At the ML-r²SCAN level, CaNbNi6 (space group #123) shows a least unscreened plasma energy over polarisations of 2.67 eV. According to ML-r2SCAN+rVV10, P42/mnm CoGa3(111) on Im-3m W(100) has a contact potential of 0.17 eV. According to ML-r2SCAN+rVV10, Fr3I6KRb2 (space group #12) has a cohesive energy with spin-orbit coupling of 2.68 eV/atom. At the ML-r²SCAN level, Nowotny–Juza LiNZn shows a largest longitudinal d of 2.1 pC/N. At the ML-r2SCAN with HSE06 band edges level, a vacancy on the Si sublattice in CaO7Si2Ti (space group #5) (at the defect's most favorable μ limit) (remark: further charges may be stable) shows a formation energy with Fermi level at valence band top (charge +1) of 4.07 eV. According to ML-r2SCAN and r2SCAN+rVV10, MgBeSb4 (space group F222) has a birefringence of 0.350. At the ML-r²SCAN level, Ir3NiPd2Y3 (space group #189) shows a volume of 17.8 Å³/atom. According to ML-HSE06, BaO5SiTi (space group #15) has a birefringence of 0.208. According to ML-r2SCAN+rVV10 with HSE06 band edges, Pm-3n Nb3Ge(111) on Pmn21 Cu2HgSiS4(010) (remark: this method failed a lab check) has a hole barrier of 0.82 eV. At the ML-r²SCAN level, O16Ra3Sr3Ta4 (space group #35) shows a longitudinal sound speed of 4.99 km/s. According to ML-r²SCAN, Mg10Rh2YZn6 (space group #38) has a states at the Fermi level of 0.387 per eV per atom. According to ML-r²SCAN, ScPt5In4 (space group P4/mmm) has a density of 13.9 g/cm³. At the ML-r²SCAN level, LaCuMg2Te4 (space group Cmcm) shows an elastic constant (C13) of 34 GPa. At the ML-r2SCAN+rVV10 shifted to the HSE06 gap level, AsAuCl2H14SeSi18 (space group #2) shows an onset of direct absorption at 10 per μm of 2.71 eV. At the ML-r2SCAN+rVV10 level, hexagonal C (0001) on top of cubic Fe (110), fit 2 shows a contact potential of -0.75 eV. At the ML-r2SCAN+U shifted to the HSE06 gap level, MnO8P2Sn (space group #11) shows an efficiency of an ideal solar cell 0.5 μm thick by direct absorption of 0.7 %. According to ML-r²SCAN, Pd2Sc2Se3 (space group #166) has a Debye temperature of 221 K. According to ML-r²SCAN, Ti2Fe6N (space group Cmcm) has a volume of 11.9 Å³/atom. At the ML-r2SCAN+rVV10 level, tetragonal AlGaAs2 (100) [zincblende (110)] on top of rhombohedral MgAl2Se4 (0001) shows a shortest distance across of 3.64 Å. According to ML-r2SCAN+rVV10, cubic CaTe (100) on top of hexagonal Si3N4 (10-10), fit 2 has an interface dipole of -1.26 eV. At the ML-r2SCAN with HSE06 band edges level, Li on the Mg site in GeLi2Mg (space group #215) (at the defect's most favorable μ limit) (remark: further charges may be stable) shows a formation energy with Fermi level at valence band top (charge -1) of 0.08 eV. At the ML-r2SCAN and r2SCAN+rVV10 level, Ca2ZnP2 (space group Cmc21) shows a birefringence of 0.054. According to ML-r²SCAN, BrO15Re3Sr5 (space group #185) has an electron density of states mass of 19.2 m_e. According to ML-r2SCAN+rVV10, Im-3m Cr(110) on I4/m Ti4O5(001) has a contact potential of 2.70 eV.